A fitted model's guesses for possibly hypothetical materials (not first-principles results):

Task: estimate the ML-r2SCAN+rVV10 result for a CuTe (001) (Pmmn)/InAs (110) (F4̄3m) junction (remark: this method failed a lab check).
Answer: interfacial work of separation 0.2 J m-2

Task: estimate the ML-r2SCAN+rVV10 result for a Cu₂WS₄ (001) (I4̄2m)/Ti (101̄1) (P6₃/mmc) junction, fit 3 (remark: this method failed a lab check).
Answer: interfacial work of separation 3.0 J m-2

Task: estimate the ML-r2SCAN+rVV10 result for a BaNiF₆ (101̄0) (R3̄m)/PbTi₃O₇ (001) (P2₁/m) junction, fit 4 (remark: this method failed a lab check).
Answer: interfacial work of separation 0.7 J m-2

Task: estimate the ML-r2SCAN+rVV10 result for a HfSe₃ (001) (P2₁/m)/RbLaS₂ (101̄4) (R3̄m) junction (remark: this method failed a lab check).
Answer: interfacial work of separation 0.3 J m-2

Task: estimate the ML-r2SCAN+rVV10 result for a PdCoO₂ (011̄5) (R3̄m)/NiAs (101̄0) (P6₃/mmc) junction, fit 2 (remark: this method failed a lab check).
Answer: interfacial work of separation 1.9 J m-2

Task: estimate the ML-r2SCAN+rVV10 result for a BaF₂ (110) (Fm3̄m)/BaSiN₂ (010) (Cmce) junction (remark: this method failed a lab check).
Answer: interfacial work of separation 0.6 J m-2

Q: What does ML-r2SCAN+rVV10 give for Fm-3m NaBr(100) on P21/c ZrO2(110) (remark: this method failed a lab check)?
A: The interfacial work of separation is 0.6 J m-2.

Task: estimate the ML-r2SCAN+rVV10 result for a Ba₂BiSbO₆ (011̄2) (R3̄)/TiO₂ (101) (P4₂/mnm) junction, fit 2 (remark: this method failed a lab check).
Answer: interfacial work of separation 1.1 J m-2

Q: What does ML-r2SCAN+rVV10 give for Fm-3m CsF(110) on P213 RuSi(110) (remark: this method failed a lab check)?
A: The interfacial work of separation is 0.8 J m-2.

Task: estimate the ML-r2SCAN+rVV10 result for Pbam Y4C5(100) on Ia-3 In2O3(110) (remark: this method failed a lab check).
Answer: interfacial work of separation 2.5 J m-2

Task: estimate the ML-r2SCAN+rVV10 result for Pm-3m CuAu3(110) on Cm InGa3N4(010) [wurtzite (11-20)] (remark: this method failed a lab check).
Answer: interfacial work of separation 1.8 J m-2

Q: What does ML-r2SCAN+rVV10 give for a Ho (0001) (P6₃/mmc)/RbCaF₃ (110) (Pm3̄m) junction (remark: this method failed a lab check)?
A: The interfacial work of separation is 1.1 J m-2.

Task: estimate the ML-r2SCAN+rVV10 result for R-3 ZnPdF6(01-12) on Fm-3m GeTe(100) (remark: this method failed a lab check).
Answer: interfacial work of separation 1.2 J m-2

Task: estimate the ML-r2SCAN+rVV10 result for a RbHgF₃ (110) (Pm3̄m)/YN (100) (Fm3̄m) junction (remark: this method failed a lab check).
Answer: interfacial work of separation 1.6 J m-2

Q: What does ML-r2SCAN+rVV10 give for a Ta₂N (112̄1̄) (P3̄1m)/SrTiO₃ (100) (Pm3̄m) junction (remark: this method failed a lab check)?
A: The interfacial work of separation is 2.8 J m-2.

Q: What does ML-r2SCAN+rVV10 give for a LaTe (100) (Fm3̄m)/BaCu₂O₂ (001) (I4₁/amd) junction (remark: this method failed a lab check)?
A: The interfacial work of separation is 1.3 J m-2.

Q: What does ML-r2SCAN+rVV10 give for a ZnSe (110) (F4̄3m)/RuO₂ (100) (P4₂/mnm) junction (remark: this method failed a lab check)?
A: The interfacial work of separation is 0.7 J m-2.

Task: estimate the ML-r2SCAN+rVV10 result for a ZrC (100) (Fm3̄m)/ErAuSn (100) (F4̄3m) junction (remark: this method failed a lab check).
Answer: interfacial work of separation 1.6 J m-2

Q: What does ML-r2SCAN+rVV10 give for a RuO₂ (110) (P4₂/mnm)/Xe (100) (Fm3̄m) junction (remark: this method failed a lab check)?
A: The interfacial work of separation is 0.2 J m-2.

Q: What does ML-r2SCAN+rVV10 give for a NaO (101̄0) (P6̄2m)/PbS (100) (Fm3̄m) junction (remark: this method failed a lab check)?
A: The interfacial work of separation is 0.8 J m-2.

Task: estimate the ML-r2SCAN+rVV10 result for a ZrTe₃ (001) (P2₁/m)/ZrGeTe₄ (010) (Cmc2₁) junction (remark: this method failed a lab check).
Answer: interfacial work of separation 0.2 J m-2

Task: estimate the ML-r2SCAN+rVV10 result for a KI (100) (Fm3̄m)/ZnAl₂O₄ (110) (Fd3̄m) junction (remark: this method failed a lab check).
Answer: interfacial work of separation 0.5 J m-2

Task: estimate the ML-r2SCAN+rVV10 result for a Cu₂HgGeS₄ (001) (I4̄2m)/MgS (100) (Fm3̄m) junction (remark: this method failed a lab check).
Answer: interfacial work of separation 0.6 J m-2

Task: estimate the ML-r2SCAN+rVV10 result for a KMgF₃ (100) (Pm3̄m)/Ca₂Ga₂O₅ (110) (Ima2) junction (remark: this method failed a lab check).
Answer: interfacial work of separation 1.1 J m-2